{"compound": "melt-quenched amorphous In–Te (23 at.% In and 77 at.% Te)", "method": "ML-r²SCAN+rVV10", "remark": "a learned potential made the glass", "ΔE_form [eV/atom]": -0.13}